glassy Ge0.45Al0.3Y0.13Hf0.12O1.65N0.09 by ML-r2SCAN+rVV10 (remark: a learned potential made the glass) → Young modulus 108 GPa
BaCaSe2(001) (P4/nmm) by an ML model of the study of adsorption in HSE06+D4 (starting from r2SCAN+rVV10's structures) → O* adsorption energy ΔE_ads (hybrid DFT, HSE06+D4) 1.81 eV
Gd5Ru2(001) (C2/c) by ML-r²SCAN → vacuum work function 2.91 eV
amorphous Se48Y28Ta15Ti9 oxide by an ML model of a learned potential → ρ_mass 4.65 g/cm^3
Zr3SeS5 (P31m), I_Se defect, under the most favorable growth conditions for the defect by ML-r2SCAN+rVV10 with HSE06 band edges (remark: further charges may be stable) → formation energy with the Fermi level at midgap 0.11 eV
Sm4N2S3 (C2/m) by ML-r²SCAN → hole eff. mass 0.96 m₀
GaP(110) (F-43m)/Ga2AsP(112) (P-4m2) [zincblende (110)] heterojunction, coincidence cell 3 by ML-r2SCAN+rVV10 with HSE06 band edges → valence band offset ΔE_v (positive if lower in Ga2AsP) -0.34 eV
CdSiAsP (Cc), Dy_Cd defect by ML-HSE06 (remark: further charges may be stable; 4f levels left out) → E(0/1+) - E_VBM 1.73 eV
Au(001) coating on LaScO3(001) by ML-r2SCAN+rVV10 (remark: this method failed a lab check) → work of interfacial separation per unit area 1.00 J m⁻²
Al(Au) alloy at 800 K by ML-r²SCAN → Gibbs energy of GB segregation -0.43 eV
Hf2SiO6 (C2/c), O vacancy, in the growth that favours it most by ML-r2SCAN with HSE06 band edges (remark: further charges may be stable) → formation energy with the Fermi level at midgap 0.19 eV
glassy Ge91Zr9 (ρ = 2.344 g/cm³) by ML-r2SCAN+rVV10 (remark: a learned potential made the glass) → formation energy 0.19 eV atom⁻¹
Zr2Cr2Pt2C (C2/m) by ML-r²SCAN → Drude plasma frequency 2.42 eV
ML SnS on a Nb2CS2 electrode by ML-r2SCAN+rVV10 → unrelaxed W_sep 0.41 J m⁻²
BaPO3F·2H2O (P-1) by ML-r2SCAN+rVV10 → rigidity modulus 16.5 GPa
amorphous Dy2Ca2O5 gate dielectric on GaN by ML-r2SCAN with hybrid band edges (remark: a learned potential made the glass; this method failed a lab check; 4f levels left out) → CBO (Dy2Ca2O5 relative to GaN) 1.22 eV